These calculated values have been blurred a little, so none is exact.

Next is Pt-vacancy-assisted migration of Pt-site In in fcc Pt, where approximate DFT (r2SCAN) puts the solute-vacancy binding energy (positive if they attract) at 0.06 eV.
The partition energy (inside Si0.5Ge0.5 less inside Ge) obtained with approximate DFT (r2SCAN) for Sn in place of Ge or Si at the interface of Si0.5Ge0.5 on Ge(001) (1.55×10¹⁴ per cm²) (remark: the alloy is an ordered stand-in) is -0.03 eV.
Evaluating the hole barrier for a TiAl3 contact to β-Ga2O3(-201) (remark: this method failed its lab check) with approximate r2SCAN with HSE06 band edges gives 4.8 eV.
The predicted hole barrier from the lower sheet into the upper for the 2D heterostructure HfNCl/TeO2 (remark: this method failed a lab check: barrier for holes), using approximate r2SCAN+rVV10 with HSE06 band edges, is about 0.8 eV.
For a system consisting of the O_N–Si_B center in h-BN (P63/mmc, #194), the approximate hybrid DFT (HSE06) binding energy (positive if they attract) (between neutral defects) is 2.84 eV.
We consider the orthorhombic RuSb2(010)/scheelite-type CaZnF4(101) heterojunction, for which the approximate r2SCAN+rVV10 with HSE06 band edges conduction offset (film less substrate) is -3.1 eV.
Density functional theory with approximate hybrid DFT (HSE06) puts the metastable transition level below conduction band (0/-1) for the Si_Ga–O_i center in β-Ga2O3 (C2/m, #12) at 1.67 eV.
For the valence offset (film less substrate) for the tetragonal SnO2(110)/cubic SiGe(110) heterojunction, the approximate r2SCAN+rVV10 with HSE06 band edges value is about -3.58 eV.
For a TiSi contact to diamond(001) (remark: this method failed its lab check), the approximate r2SCAN with HSE06 band edges hole barrier is about 1.37 eV.
With exchange and correlation described by approximate r2SCAN (Ansatz, on a learned potential's structure, coarse mesh), the segregation energy per defect for the Ru(11-23) GB with S_i at site 2 is about -2.35 eV.
For a system consisting of largely disordered Zn3Nb/a-Al2O3 (remark: a learned potential made the glass), the approximate DFT (r2SCAN) unrelaxed work of separation is 1.84 J/m².
The transition level above valence band (+1/0) for Al on Mg's site next to a vacancy of Mg in MgO (Fm-3m), according to approximate DFT (r2SCAN), is about -0.33 eV.
Approximate HSE06 (Ansatz, unrelaxed) | sample 10 of the contact of amorphous Ti0.50Si0.50 on silicon with Si replaced by B at plane 3, site 2 (4 Si neighbours) | shift of the electron barrier | 0.70 eV
Based on approximate hybrid DFT (HSE06), the segregation energy (from the interior of In0.5Ga0.5P) for Si_Al, Si_Ga or Si_In at the In0.5Al0.5P/In0.5Ga0.5P(001) interface (1.55 x 10^14 cm^-2) is estimated at about 0.06 eV.
